Surrogate-model predictions

La(111) on SnO2(110) (rutile structure) by ML-estimated r2SCAN+rVV10 (remark: this method failed a lab check: a work of adhesion's change between two substrates) => work of separation W_sep 3.16 J/m²
film of delafossite CuCrO₂(1-102) on zircon-type ZrSiO₄(110) by ML-estimated r2SCAN+rVV10 => work of separation W_sep 1.11 J/m²
film of hexagonal TaB₂(0001) on trigonal MgO₂H₂(0001) by ML-estimated r2SCAN+rVV10 (remark: this method failed a lab check: work of separation) => work of separation W_sep 0.47 J/m²
film of fluorite-type NiSi₂(111) on tetragonal Hf₅Te₄(110) by ML-estimated r2SCAN+rVV10 => work of separation W_sep 1.36 J/m²
film of cubic TiW(100) [bcc (100)] on cubic HfRu(110) by ML-estimated r2SCAN+rVV10 => work of separation W_sep 4.2 J/m²
film of cubic SrTiO₃(100) on orthorhombic BaZnF₄(010) by ML-estimated r2SCAN+rVV10 => work of separation W_sep 0.81 J/m²
film of cubic ZrRh₃(100) on cubic Si(100) by ML-estimated r2SCAN+rVV10 (remark: this method failed a lab check: work of separation) => work of separation W_sep 5.63 J/m²
film of cubic Cu₃Au(100) on orthorhombic GeAsSe(001) by ML-estimated r2SCAN+rVV10 (remark: this method failed a lab check: work of separation) => work of separation W_sep 1.07 J/m²
film of fcc Pb(111) on rhombohedral MoB₂(10-14) by ML-estimated r2SCAN+rVV10 => work of separation W_sep 1.85 J/m²
film of cubic ZrRu(100) on rhombohedral CuRhO₂(10-14) by ML-estimated r2SCAN+rVV10 (remark: this method failed a lab check: work of separation) => work of separation W_sep 4.47 J/m²
film of tetragonal TaTe₄(100) on bcc Na(100) by ML-estimated r2SCAN+rVV10 => work of separation W_sep 1.02 J/m²
film of tetragonal BaNb₄O₆(001) on orthorhombic Ir₂Si(010) by ML-estimated r2SCAN+rVV10 => work of separation W_sep 1.83 J/m²
interface between La(001) and InTaO₄(−111) (wolframite structure) by ML-estimated r2SCAN+rVV10 (remark: this method failed a lab check: a work of adhesion's change between two substrates) => work of separation W_sep 2.88 J/m²
film of hexagonal Ti₂GaC(0001) on MAX-phase Ti₂GaN(0001) by ML-estimated r2SCAN+rVV10 => work of separation W_sep 5.04 J/m²
film of hexagonal SrP(10-10) on orthorhombic BaH₂(100) by ML-estimated r2SCAN+rVV10 => work of separation W_sep 1.12 J/m²
Ag(111) on CoSi(110) (FeSi structure) by ML-estimated r2SCAN+rVV10 (remark: this method has passed no lab check, and failed one on pairs that react) => work of separation W_sep 2.07 J/m²
interface between CuZn(110) and HfSiO₄(100) (zircon structure) by ML-estimated r2SCAN+rVV10 (remark: this method failed a lab check: a work of adhesion's change between two substrates) => work of separation W_sep 0.82 J/m²
film of orthorhombic ZrGe₂(001) on cubic TiN(100) by ML-estimated r2SCAN+rVV10 => work of separation W_sep 1.45 J/m²
Hf(0001) on SiO2(100) (rutile structure) by ML-estimated r2SCAN+rVV10 (remark: this method failed a lab check: a work of adhesion's change between two substrates) => work of separation W_sep 1.41 J/m²
film of cubic ZrRh₃(110) on orthorhombic Sb₂Se₃(101) by ML-estimated r2SCAN+rVV10 (remark: this method failed a lab check: work of separation) => work of separation W_sep 2.55 J/m²
La(001) on LiF(001) (rock salt structure) by ML-estimated r2SCAN+rVV10 (remark: this method failed a lab check: a work of adhesion's change between two substrates) => work of separation W_sep 0.28 J/m²
Fm-3m CrN(100) on P4/nmm ThOTe(001) by ML-estimated r2SCAN+rVV10 => work of separation W_sep 0.61 J/m²
P63/m Nb3Te4(10-10) on I4/m Hf5Te4(100) by ML-estimated r2SCAN+rVV10 => work of separation W_sep 1.53 J/m²
interface between Al(001) and Mo₂N(100) (anti-anatase structure) by ML-estimated r2SCAN+rVV10 (remark: this method has passed no lab check, and failed one on pairs that react) => work of separation W_sep 2.86 J/m²